Estimates, from a fitted model

Columns: ML-estimated band gap [eV]; ML-estimated thermal conductivity [W m⁻¹ K⁻¹]
GaGe₃AgS₈: 2.80 1.0
Cu0.01In0.99P: 1.36 35
K₂V₀.₁Cr₀.₉O₄: 2.37 1.5
TbSeClO₄ (C2/m): 4.77 2.6
Mn₀.₇₅Zn₀.₂₅O: 3.31 6.2
RbSbS2Se0.3O7.7: 3.82 1.3
Ba₀.₈Sr₀.₂Li₂SnS₄ (I4̄2m): 3.04 1.7
DyTiNbO6: 3.62 2.2